Predictions of a model fitted to DFT for known or invented materials (not first-principles results).

Within ML-r²SCAN+rVV10 with HSE06 band edges, Ni(001) bonded to PbF₂(111) is found to have a ΦBn of 2.37 eV.
Re(0001) bonded to YPO₄(100) was studied in ML-r²SCAN+rVV10 with HSE06 band edges, where its ΦBn equals 3.59 eV.
K(110) on ZnGa2O4(001) (spinel structure) was studied in ML-r²SCAN+rVV10 with HSE06 band edges, where its ΦBn equals -0.04 eV.
Hf(0001) bonded to diamond-structured C(110) was studied in ML-r²SCAN+rVV10 with HSE06 band edges, where its ΦBn equals 4.17 eV.
Cr(110) bonded to La₂SiO₅(1̄01) was studied in ML-r²SCAN+rVV10 with HSE06 band edges, where its ΦBn equals 2.13 eV.
Within ML-r²SCAN+rVV10 with HSE06 band edges, Cu3Au(111) on ZnGa2O4(001) (spinel structure) is found to have a ΦBn of 1.29 eV.
Ti(0001) bonded to YAlO₃(100) was studied in ML-r²SCAN+rVV10 with HSE06 band edges, where its ΦBn equals 2.42 eV.
Within ML-r²SCAN+rVV10 with HSE06 band edges, Ni(111) bonded to NaCl(001) is found to have a ΦBn of 2.73 eV.
Within ML-r²SCAN+rVV10 with HSE06 band edges, Ag(111) bonded to NaCl(110) is found to have a ΦBn of 2.84 eV.
Ni(001) bonded to LiYF₄(101) was studied in ML-r²SCAN+rVV10 with HSE06 band edges, where its ΦBn equals 4.10 eV.
Within ML-r²SCAN+rVV10 with HSE06 band edges, Os(0001) on K-ended KMgF3(001) (cubic perovskite structure) is found to have a ΦBn of 6.05 eV.
Tl(0001) bonded to Li₂SiO₃(100) was studied in ML-r²SCAN+rVV10 with HSE06 band edges, where its ΦBn equals 3.23 eV.